| Compound | Symmetry | Functional | ε2^inter(2 eV) |
|---|---|---|---|
| Eu10Al5Ge9Ir6 | P4/mmm | ML-r²SCAN | 15 |
| LaIr5Si2 | Immm | ML-r²SCAN | 21 |
| Sc4GeSb3 | P63/mmc | ML-r²SCAN | 14 |
| Ag3Pd | I4/mmm | ML-r²SCAN | 10 |
| VRh5Al4 | P4/mmm | ML-r²SCAN | 19 |
| La4Fe12P | I4mm | ML-r²SCAN | 21 |
| Ba2ScFe18 | P4/mmm | ML-r²SCAN | 18 |
| LaRuPdSi2 | I-4m2 | ML-r²SCAN | 15 |
| Y2Li5Ga3 | P-4m2 | ML-r²SCAN | 12 |
| Se2Cu3Al4 | C2/m | ML-r²SCAN | 17 |
| La8ScTaFe3Co | Pmm2 | ML-r²SCAN | 24 |
| Y2Pd3Zn | Fmmm | ML-r²SCAN | 13 |
| Y3IrTc2ScSn2 | Amm2 | ML-r²SCAN | 18 |
| Ni21Zn2B20 | I4/mmm | ML-r²SCAN | 17 |
| DyHgGa | P63mc | ML-r²SCAN | 34 |
| CaAlSn | P3m1 | ML-r²SCAN | 19 |